P$\bar{3}$m1 Sm$_{2}$O$_{2}$S(0001) covered by Fm$\bar{3}$m RbCl(100) by ML-r2SCAN+rVV10 (remark: this method failed a lab check) -> ideal work of separation 0.30 J/m^2